{"formula": "SrGaBi2", "sg": "C2/c", "xc": "ML-r2SCAN+rVV10", "G [GPa]": 14.7}
{"formula": "TaIr4Ge", "sg": "Cm", "xc": "ML-r2SCAN", "G [GPa]": 125}
{"formula": "monoclinic MoZn8Ti3", "sg": "Cm", "xc": "ML-r2SCAN", "G [GPa]": 75}
{"formula": "tetragonal Al4Ru2FeSi", "sg": "P4/mmm", "xc": "ML-r2SCAN", "G [GPa]": 96}